Estimates, from a fitted model

Near room temperature, the ML-estimated bulk modulus of CoGe2P3 is 150 gigapascals.